Machine-learning estimates for real and hypothetical materials (not first-principles results)

With ML-r²SCAN, we obtain for HfVCo2Bi2 in Pm an electron effective mass of 2.37 m_e.
With ML-r2SCAN with HSE06 band edges, we obtain for a Mg-for-Tl substitution in K3Tl(SO4)2 in P-3m1 (remark: further charges may be stable) a trap level E_t − E_v (0/1-) of 4.51 eV.
Calculations on Ir2Si on CdZnTe2(001) with ML-r2SCAN with HSE06 band edges (remark: this method failed a lab check) yield an electron Schottky barrier of 0.82 eV.
With ML-r2SCAN+rVV10, we obtain for Ge18Si8P74 glass (remark: a learned potential made the glass) a mass density ρ_m of 3.03 g/cm³.
With ML-r2SCAN with HSE06 band edges, we obtain for antisite Na on the vanadium sublattice in RbNa2VS4 in Ama2 (remark: further charges may be stable) a trap level E_t − E_v (0/1-) of 1.45 eV.
Calculations on a film of bcc chromium(100) on Ca3Nb2O8(0001) [R-3m] with ML-r2SCAN+rVV10 (remark: this method failed a lab check) yield an ideal work of separation (W_sep) of 1.04 J m-2.
With ML-r2SCAN+rVV10, we obtain for one sulfur and one tungsten atom with their lattice sites swapped in tungsten disulfide (WS2) in R3m (charge: 0) an energy cost of swapping two nearby atoms of 9.77 eV.
Calculations on V3Rh deposited on AlGaSb2(001) with ML-r2SCAN with HSE06 band edges (remark: this method failed a lab check) yield an electron Schottky barrier of 0.60 eV.